Estimates for ideal, clean interfaces

With estimated r²SCAN+rVV10, we obtain for the Nb3Se4(10-10)/ScF3(110) interface (remark: this method failed a lab check: work of separation) a work of separation W_sep of 0.71 J m⁻².

With estimated r²SCAN+rVV10, we obtain for the InNbO4(010)/MgTi2O5(110) interface a work of separation W_sep of 1.48 J m⁻².

With estimated r²SCAN+rVV10, we obtain for the LaInO3(100)/CaZrO3(100) interface a work of separation W_sep of 2.94 J m⁻².

With estimated r²SCAN+rVV10, we obtain for the Pt2Si(112)/Si3Ge(112) [diamond structure (110)] interface (remark: this method failed a lab check: work of separation) a work of separation W_sep of 2.92 J m⁻².

Calculations on the tetragonal YSi2(001)/Fe4N(111) interface with estimated r²SCAN+rVV10 yield a work of separation W_sep of 3.66 J m⁻².

Calculations on the Ru(10-10)/In(101) interface with estimated r²SCAN+rVV10 yield a work of separation W_sep of 3.14 J m⁻².

With estimated r²SCAN+rVV10, we obtain for the Ca4Bi2O(001)/SrGd2O4(001) interface a work of separation W_sep of 0.74 J m⁻².

Calculations on the tetragonal YSi2(001)/Ca2Si(001) interface with estimated r²SCAN+rVV10 (remark: this method failed a lab check: work of separation) yield a work of separation W_sep of 1.47 J m⁻².

With estimated r²SCAN+rVV10, we obtain for I4/m Ti5Se4(100) on P6/mmm SrPd5(11-21) a work of separation W_sep of 1.9 J m⁻².

With estimated r²SCAN+rVV10, we obtain for the In(110)/Co2MnAl(111) interface a work of separation W_sep of 2.91 J m⁻².

Calculations on the Pb(111)/BaPbO3(110) interface with estimated r²SCAN+rVV10 (remark: this method failed a lab check: work of separation) yield a work of separation W_sep of 1.55 J m⁻².

With estimated r²SCAN+rVV10, we obtain for the Zr3Te(100)/HgF2(100) interface (remark: this method failed a lab check: work of separation) a work of separation W_sep of 4.93 J m⁻².

With estimated r²SCAN+rVV10, we obtain for Pmmn CuTe(001) on C2/c Al2Ge2O7(11-1) (remark: this method failed a lab check: work of separation) a work of separation W_sep of 0.37 J m⁻².

With estimated r²SCAN+rVV10, we obtain for the cubic ZrO2(111)/KPrS2(10-14) interface a work of separation W_sep of 0.55 J m⁻².

Calculations on the Zr2Ni(101)/ScSi(111) interface with estimated r²SCAN+rVV10 yield a work of separation W_sep of 3.45 J m⁻².

Calculations on CuZn(110) bonded to MoN-terminated MoN(11−20) with estimated r²SCAN+rVV10 (remark: this method has passed no lab check, and failed one on pairs that react) yield a work of separation W_sep of 2.63 J m⁻².